Surrogate-model predictions

## SnO2, mobile interstitial Br in the +3 charge state, rutile
estimated r2SCAN results
rate-limiting migration barrier: 1.12 eV

## tetragonal stannous oxide (SnO) (space group P4/nmm), vanadium diffusing interstitially, tetragonal, charge state +1
ML-r2SCAN results
migration barrier: 0.85 eV

## zinc-blende BAs, interstitial Cr atoms carrying total charge +3
surrogate r2SCAN results
activation energy for migration: 2.49 eV

## polar orthorhombic HfO2, +2 state of Ni(Hf) diffusing via V(Hf)
ML-HSE06 results
migration enthalpy: 2.83 eV